Calculated results with some random noise added

{"formula": "monoclinic HfO2", "sg": "P21/c", "case": "In on Hf's site next to Sr on Hf's site", "xc": "approximate DFT-HSE06", "remark": "the host may rearrange around In_Hf–Sr_Hf(0); the host may rearrange around In_Hf–Sr_Hf(-1)", "(1-/0) charge transition level below the CBM [eV]": 5.13}
{"formula": "zinc-blende gallium phosphide", "sg": "F-43m, no. 216", "case": "N at the P position next to the P vacancy", "xc": "approximate DFT-HSE06", "remark": "N_P–v_P can rearrange into a lower defect", "(1+/3+) charge transition level below the CBM [eV]": 1.95}
{"formula": "anatase titanium dioxide", "case": "Y at the Ti position next to the O vacancy", "xc": "approximate DFT-HSE06", "remark": "Y_Ti–v_O(+1) is lower with its parts further apart", "(1+/2+) charge transition level below the CBM [eV]": 3.13}
{"formula": "monoclinic ordered Hf0.5Zr0.5O2", "sg": "Pc, no. 7", "case": "N at the O position next to the O vacancy, ordered alloy", "xc": "approximate DFT-HSE06", "remark": "the host may rearrange around N_O–v_O(+7); N_O–v_O(+7) may not be converged; N_O–v_O(+5) may not be converged; a level of N_O–v_O may be missing", "(5+/7+) charge transition level below the CBM [eV]": 4.49}
{"formula": "cubic carbon", "sg": "Fd-3m, no. 227", "case": "substitutional N dopant", "xc": "approximate DFT-HSE06", "(1-/0) charge transition level below the CBM [eV]": 0.42}